Task: estimate the ML-r2SCAN+rVV10 result for 1L-GaSe in contact with Cd(10$\bar{1}$0).
Answer: ideal work of separation (unrelaxed) 0.30 J m⁻²

Task: estimate the ML-r2SCAN+rVV10 result for 1L-WSi$_2$N$_4$ in contact with Ca$_2$N.
Answer: ideal work of separation (unrelaxed) 0.77 J m⁻²

Q: What does ML-r2SCAN+rVV10 give for 1L-SnO in contact with TaS$_2$?
A: The ideal work of separation (unrelaxed) is 0.26 J m⁻².

Q: What does ML-r2SCAN+rVV10 give for 1L-MoSi$_2$N$_4$ in contact with NbC(100)?
A: The ideal work of separation (unrelaxed) is 0.46 J m⁻².

Task: estimate the ML-r2SCAN+rVV10 result for 1L-MoS$_2$ in contact with As(01$\bar{1}$2).
Answer: ideal work of separation (unrelaxed) 0.38 J m⁻²

Q: What does ML-r2SCAN+rVV10 give for 1L-HfSe$_2$ in contact with Cr(110)?
A: The ideal work of separation (unrelaxed) is 1.88 J m⁻².

Q: What does ML-r2SCAN+rVV10 give for monolayer WS2 on Bi(01-12)?
A: The ideal work of separation (unrelaxed) is 0.34 J m⁻².

Q: What does ML-r2SCAN+rVV10 give for monolayer PdSe2 on Nb(110)?
A: The ideal work of separation (unrelaxed) is 5.27 J m⁻².

Q: What does ML-r2SCAN+rVV10 give for 1L-antimonene in contact with Zn(10$\bar{1}$0)?
A: The ideal work of separation (unrelaxed) is 0.43 J m⁻².

Q: What does ML-r2SCAN+rVV10 give for monolayer SnS on TiN(100)?
A: The ideal work of separation (unrelaxed) is 0.74 J m⁻².

Task: estimate the ML-r2SCAN+rVV10 result for monolayer SnS on Al(110).
Answer: ideal work of separation (unrelaxed) 0.94 J m⁻²

Task: estimate the ML-r2SCAN+rVV10 result for 1L-Bi$_2$Te$_3$ in contact with VTe$_2$.
Answer: ideal work of separation (unrelaxed) 0.26 J m⁻²

Q: What does ML-r2SCAN+rVV10 give for 1L-MoSSe (S side down) in contact with ZrC(100)?
A: The ideal work of separation (unrelaxed) is 0.64 J m⁻².

Task: estimate the ML-r2SCAN+rVV10 result for monolayer ZrNCl on ZrTe2.
Answer: ideal work of separation (unrelaxed) 0.21 J m⁻²

Task: estimate the ML-r2SCAN+rVV10 result for 1L-α-In$_2$Se$_3$ (tetrahedral In down) in contact with WSi$_2$(110).
Answer: ideal work of separation (unrelaxed) 1.67 J m⁻²

Q: What does ML-r2SCAN+rVV10 give for 1L-ZrSe$_2$ in contact with PtTe?
A: The ideal work of separation (unrelaxed) is 0.30 J m⁻².